Output of a DFT surrogate for real and hypothetical materials (not calculations).

According to ML-r²SCAN+rVV10, a hexagonal CdSe(11$\bar{2}$0)/ScNbO$_{4}$(110) junction, lattice match 2 (remark: this method failed a lab check) has a work of separation of 0.5 J/m².
At the ML-r²SCAN+rVV10 level, a Na(110)/TiSi$_{2}$(010) [Cmcm] junction, lattice match 3 (remark: this method failed a lab check) shows a work of separation of 1.5 J/m².
At the ML-r²SCAN+rVV10 level, a GaSb(110)/Co$_{2}$FeAl(110) junction (remark: this method failed a lab check) shows a work of separation of 2.3 J/m².
According to ML-r²SCAN+rVV10, Fd-3m ZnAl2O4(110) on R-3m CaCN2(11-20) (remark: this method failed a lab check) has a work of separation of 1.4 J/m².
According to ML-r²SCAN+rVV10, a cubic CsPbBr$_{3}$(100)/MgO(100) junction (remark: this method failed a lab check) has a work of separation of 0.4 J/m².
According to ML-r²SCAN+rVV10, a ZrMo$_{2}$(110)/ScPtSb(100) junction (remark: this method failed a lab check) has a work of separation of 3.1 J/m².
According to ML-r²SCAN+rVV10, an InGaO$_{3}$(11$\bar{2}$0)/Ba$_{2}$ZnN$_{2}$(001) junction (remark: this method failed a lab check) has a work of separation of 1.8 J/m².
At the ML-r²SCAN+rVV10 level, a WB$_{2}$(0001)/Nb$_{2}$Se$_{9}$(010) junction (remark: this method failed a lab check) shows a work of separation of 3.3 J/m².
According to ML-r²SCAN+rVV10, a MoO$_{3}$(100)/Mg$_{3}$P$_{2}$O$_{8}$(011) junction (remark: this method failed a lab check) has a work of separation of 0.3 J/m².
At the ML-r²SCAN+rVV10 level, a Sr$_{3}$P$_{2}$O$_{8}$(0001)/AgCuS(010) junction (remark: this method failed a lab check) shows a work of separation of 0.3 J/m².
According to ML-r²SCAN+rVV10, a Hf(0001)/InP(111)A junction, lattice match 2 (remark: this method failed a lab check) has a work of separation of 3.1 J/m².
At the ML-r²SCAN+rVV10 level, R-3m Ba2PCl(0001) on Fm-3m GdSb(100) (remark: this method failed a lab check) shows a work of separation of 0.5 J/m².